Estimates, from a fitted model

For each compound: ML-estimated bulk modulus B [GPa]; ML-estimated volume per atom V₀ [Å³]; ML-estimated highest zone-centre phonon frequency [cm⁻¹]; ML-estimated thermal conductivity [W/(m K)]; ML-estimated melting temperature [K]
Pb2V4(TiO6)3 77, 13.5, 971, 1.74, 1399
Cr0.97Co0.03 161, 12.0, 323, 22.6, 2027
Co0.931Zn0.049Fe2.01O4 180, 10.5, 657, 7.6, 1714
Ru3N 286, 11.8, 555, 18.6, 1659
Ni8W (space group I4/mmm) 221, 11.3, 280, 29.4, 1635
TiGeO4 215, 10.1, 859, 4.97, 1575
ZrNb2 139, 19.8, 231, 16.2, 2038
Fe5La3O12 140, 12.9, 729, 4.32, 1795
NaSc0.995Cr0.005SiO4 113, 11.7, 986, 4.14, 1729
Ca0.01Sr0.99O 92, 17.0, 267, 7.6, 2692
Hf4Co2O 171, 15.8, 427, 3.96, 1827
Ho1.6Y0.4O3 151, 14.8, 615, 6.3, 2617
GeO 39.6, 15.0, 571, 6.4, 1023
Cr0.42Fe0.58 (space group Im-3m) 166, 11.8, 334, 9.2, 1528
Al2SiW3 236, 14.4, 484, 12.0, 2118
PbGa2Si2O8 74, 13.8, 1073, 2.06, 1483
CaIF 24.4, 25, 343, 2.33, 1148
LaAg3Sb2 67, 23, 155, 3.30, 1334
V2Ti3HgInNi7 167, 13.5, 298, 5.7, 1472
GaErTe3 32.1, 32, 213, 1.01, 1204
iron dinitride 233, 8.1, 953, 47.2, 1327
Te6Mo6Pd 39.7, 24, 286, 2.40, 1247
Ni2Mo3C0.4N0.6 342, 12.1, 618, 10.5, 1746
ZnReH9 19.1, 9.3, 2248, 2.08, 396
Li6PO8 (space group Fm-3m) 69, 9.2, 983, 2.76, 1116
CdGa4Fe2SiO11 169, 11.2, 882, 2.97, 1616
CoAg2Br4 21.7, 27, 214, 0.470, 652
RbMn4V3O12 (space group Pnnm) 87, 13.1, 895, 2.24, 1396
AgCSP (space group Pnma) 25.3, 19.5, 1519, 1.66, 693
TeSr5 16.0, 49, 118, 4.38, 1213
Na5SiO5 61, 12.8, 897, 2.28, 1248
Co2F11Na5 44.3, 12.4, 584, 2.15, 984